Machine-learning estimates, not calculations

With ML-predicted r2SCAN+rVV10, we obtain for Fe(110) on a Bi₂O₃(1̄01) substrate (remark: this method failed a lab check: a work of adhesion's change between two substrates) a work of separation of 1.7 J/m².
Calculations on TaNi₂(001)/Au(100) with ML-predicted r2SCAN+rVV10 yield a work of separation of 3.3 J/m².
Calculations on Pd₃S(111)/NaI(100) with ML-predicted r2SCAN+rVV10 (remark: this method failed a lab check: work of separation) yield a work of separation of 0.8 J/m².
With ML-predicted r2SCAN+rVV10, we obtain for K₂Te(110)/Li₃NbO₄(110) a work of separation of 0.5 J/m².
With ML-predicted r2SCAN+rVV10, we obtain for R-3m LiPb(11-20) on Pbam PbZrO3(100) (remark: this method failed a lab check: work of separation) a work of separation of 0.6 J/m².
Calculations on TiTc(111)/Na₂S(111) with ML-predicted r2SCAN+rVV10 (remark: this method failed a lab check: work of separation) yield a work of separation of 1.3 J/m².
With ML-predicted r2SCAN+rVV10, we obtain for Pbam Y4C5(110) on P4/mbm Hf3Si2(100) a work of separation of 3.3 J/m².
With ML-predicted r2SCAN+rVV10, we obtain for Fm-3m Co2MnSi(110) on I-42d CuInS2(101) (remark: this method failed a lab check: work of separation) a work of separation of 1.7 J/m².
Calculations on PtTe(0001)/Sc₅Si₃(0001) with ML-predicted r2SCAN+rVV10 yield a work of separation of 1.9 J/m².
With ML-predicted r2SCAN+rVV10, we obtain for Nb₂C(100)/TmAu(110) a work of separation of 3.2 J/m².
With ML-predicted r2SCAN+rVV10, we obtain for Ca₃WO₆(001)/Rb₂HgO₂(001) a work of separation of 1 J/m².
With ML-predicted r2SCAN+rVV10, we obtain for P63/mmc MnSb(10-11) on Im-3m Li(110) a work of separation of 2 J/m².
With ML-predicted r2SCAN+rVV10, we obtain for Li(110)/SrN₆(011) (remark: this method failed a lab check: work of separation) a work of separation of 0.7 J/m².
With ML-predicted r2SCAN+rVV10, we obtain for VB₂(101̄1)/As₂S₃(010) (remark: this method failed a lab check: work of separation) a work of separation of 1 J/m².
With ML-predicted r2SCAN+rVV10, we obtain for Pd₁₃Te₃(111)/CdTe(111)A (remark: this method failed a lab check: work of separation) a work of separation of 1.9 J/m².
With ML-predicted r2SCAN+rVV10, we obtain for Pd₄Se(100)/hexagonal GaN(112̄0) (remark: this method failed a lab check: work of separation) a work of separation of 2.5 J/m².
With ML-predicted r2SCAN+rVV10, we obtain for PtSb(101̄0)/Rh(100) a work of separation of 2.8 J/m².
Calculations on Be(0001) on a CeO₂(111) substrate with ML-predicted r2SCAN+rVV10 (remark: this method failed a lab check: a work of adhesion's change between two substrates) yield a work of separation of 1.8 J/m².
Calculations on Fm-3m Cu(110) on Pnma Ni2Si(001) with ML-predicted r2SCAN+rVV10 yield a work of separation of 4.2 J/m².
With ML-predicted r2SCAN+rVV10, we obtain for PrPt₂(110)/YPt₂(110) a work of separation of 3.9 J/m².
Calculations on I4/mcm CuAl2(211) on F-43m AlP(110) with ML-predicted r2SCAN+rVV10 (remark: this method failed a lab check: work of separation) yield a work of separation of 1.3 J/m².
With ML-predicted r2SCAN+rVV10, we obtain for ZrTe₂(0001)/Nb₃B₂(100) a work of separation of 1.7 J/m².
With ML-predicted r2SCAN+rVV10, we obtain for P63/mmc Zr(10-11) on Pm-3m LaSn3(111) a work of separation of 2.6 J/m².
Calculations on CuZn(110) on a Li-terminated LiAlO₂(101) substrate with ML-predicted r2SCAN+rVV10 (remark: this method failed a lab check: a work of adhesion's change between two substrates) yield a work of separation of 0.7 J/m².